Estimates, from a fitted model

ML-estimated C11 [GPa]:
Si$_{3}$Sb$_{4}$ | 68
Na$_{3}$Mg$_{3}$AlF$_{12}$ | 114
Cs3Ag3Bi2Cl12 | 40.5
K$_{3}$NaCoSeO$_{6}$ | 72
ordered CdTe$_{0.4}$Se$_{0.6}$ | 68
LuAg | 115
Mn$_{2.43}$Fe$_{0.47}$Ca$_{0.09}$Ba$_{0.03}$Al$_{1.98}$Si$_{3}$O$_{12}$ (Ia-3d) | 307
KBeF$_{3}$ | 49.6
ZrN$_{0.0094}$C$_{0.9306}$ | 471
Cr$_{0.16}$Ni$_{0.84}$ | 269
ZrSe | 179
Sr$_{1.1}$La$_{0.9}$CoO$_{4}$ | 212
ordered Cs$_{0.5}$Rb$_{0.5}$Cl | 36.9
ZrSn | 176
Ni$_{2}$Ga | 225
Dy$_{26}$Mn$_{8}$Zr$_{9}$ | 84